# Neural-network predictions for known or invented materials

HgSiO2Te [P-1] | ML-r2SCAN+rVV10 shifted to the HSE06 gap | α at 589 nm (direct transitions only): 0.8 per μm
K2NaMg2H7 [I4/mmm] | ML-r2SCAN+rVV10 shifted to the HSE06 gap | α at 589 nm (direct transitions only): 0.0 per μm
CdC₂O₂N₂H₆I₂ [P1̄, No. 2] | ML-r2SCAN+rVV10 shifted to the HSE06 gap | α at 589 nm (direct transitions only): 0.0 per μm
Sr₃Al₂N₄ [Pnna, No. 52] | ML-r2SCAN shifted to the HSE06 gap | α at 589 nm (direct transitions only): 0.0 per μm